Surrogate-model predictions

ML-HSE06 gives the Mg_Si substitutional defect immediately neighbouring Ge substituting for Si in diamond cubic Si (Fd-3m) a binding energy for all-neutral constituents of 0.31 eV.
surrogate HSE06 gives a complex of a H atom at an interstitial site and a Na interstitial in polar orthorhombic HfO2 a binding energy (positive if they attract) (H_i(-1) + Na_i(+1) → H_i–Na_i(0)) of 0.42 eV.
ML-predicted HSE06 predicts that F on O's site next to P on O's site in θ-Al2O3 has a binding energy (Fermi level at the conduction band's bottom) of 0.54 eV.
surrogate HSE06 predicts that Br on O's site next to a vacancy of In in bixbyite In2O3 has a binding energy (attraction positive) for Br_O(+1) + v_In(-3) → Br_O–v_In(-2) of 2.55 eV.